Surrogate-model predictions

When Nb(110) on a ZrSi(111) substrate is calculated with estimated r²SCAN+rVV10 (remark: this method has passed no lab check, and failed one on pairs that react), the W_sep is 3.81 J m⁻². We ran estimated r²SCAN+rVV10 on Al(111) on a Ta2Si(112) substrate (remark: this method has passed no lab check, and failed one on pairs that react) and found that its W_sep is 3.01 J m⁻². When a monoclinic HfZrO4(001) [ferroelectric hafnia (100)]/BaSiF6(10-10) stack is calculated with estimated r²SCAN+rVV10, the W_sep is 0.47 J m⁻². When P63/mmc AgCoO2(0001) on P63/mmc MoS2(0001) is calculated with estimated r²SCAN+rVV10, the W_sep is 1.2 J m⁻². When P-3m1 PtSe2(0001) on Fm-3m RbBr(100) is calculated with estimated r²SCAN+rVV10 (remark: this method failed a lab check: work of separation), the W_sep is 0.25 J m⁻². We ran estimated r²SCAN+rVV10 on P6/mmm YbSi2(10-11) on Pm-3m LaPb3(110) and found that its W_sep is 1.17 J m⁻². We ran estimated r²SCAN+rVV10 on Pm-3m YbHg(110) on Imma BaPbO3(001) (remark: this method failed a lab check: work of separation) and found that its W_sep is 3.79 J m⁻². When a HfTe3(001)/ZrGe2(021) stack is calculated with estimated r²SCAN+rVV10, the W_sep is 0.66 J m⁻². When Ni(111) on a MoC(10−10) substrate is calculated with estimated r²SCAN+rVV10 (remark: this method has passed no lab check, and failed one on pairs that react), the W_sep is 4.78 J m⁻². We ran estimated r²SCAN+rVV10 on a Cu(100)/NdCuS2(001) stack (remark: this method failed a lab check: work of separation) and found that its W_sep is 1.3 J m⁻². We ran estimated r²SCAN+rVV10 on Fm-3m HfB12(111) on Im-3m K(110) and found that its W_sep is 1.62 J m⁻². When a Li(100)/Ca(111) stack is calculated with estimated r²SCAN+rVV10, the W_sep is 0.93 J m⁻². We ran estimated r²SCAN+rVV10 on a PtCoO2(0001)/TaSi2(10-10) stack and found that its W_sep is 5.66 J m⁻².